At the ML-HSE06 hybrid DFT level, a vanadium atom occupying a Bi lattice site in Bi2Se3 [Pnma, orthorhombic] (remark: further charges may be stable) shows an E(+/0) - E_VBM of 0.4 eV. According to ML-HSE06 hybrid DFT, a Sn vacancy defect in SrSnO3 [C2/c, monoclinic] (remark: further charges may be stable) has an E(+/0) - E_VBM of 1.3 eV. At the ML-r2SCAN with HSE06 band edges level, a La atom occupying a Sr lattice site in Sr2MgN2 [P-1, triclinic] (remark: further charges may be stable) shows an E(+/0) - E_VBM of 1.8 eV. According to ML-r2SCAN with HSE06 band edges, Zr on La's site in Ca2LaNbO6 [Pc] (remark: further charges may be stable) has an E(+/0) - E_VBM of 4.2 eV. According to ML-DD-RSH-CAM, Si on B's site in CsSnBS3 [Immm] (remark: further charges may be stable) has an E(+/0) - E_VBM of 1.6 eV. At the ML-HSE06 hybrid DFT level, a Cr atom occupying a Zn lattice site in Sr3ZnNb2O9 [P-3m1, trigonal] (remark: further charges may be stable) shows an E(+/0) - E_VBM of 3.4 eV. According to ML-r2SCAN with HSE06 band edges, a F atom occupying a Se lattice site in IrSbSe [P213, cubic] (remark: further charges may be stable) has an E(+/0) - E_VBM of 1.5 eV. According to ML-r2SCAN+rVV10 with HSE06 band edges, a S atom occupying an As lattice site in Ba3As14 [P21/c, monoclinic] (remark: further charges may be stable) has an E(+/0) - E_VBM of 1.0 eV. According to ML-r2SCAN with HSE06 band edges, the O self-interstitial in Sc2Se2O7 [P-1, triclinic] (remark: further charges may be stable) has an E(+/0) - E_VBM of 1.1 eV. According to ML-r2SCAN+rVV10 with HSE06 band edges, a Te atom occupying a N lattice site in SrMg4ZnN4 [P21, monoclinic] (remark: further charges may be stable) has an E(+/0) - E_VBM of 2.8 eV. At the ML-HSE06 hybrid DFT level, the O self-interstitial in ScSbO4 [Pnna, orthorhombic] (remark: further charges may be stable) shows an E(+/0) - E_VBM of 1.4 eV. According to ML-HSE06 hybrid DFT, a Cl atom occupying an O lattice site in BiVO4 [Pbcn, orthorhombic] (remark: further charges may be stable) has an E(+/0) - E_VBM of 2.3 eV.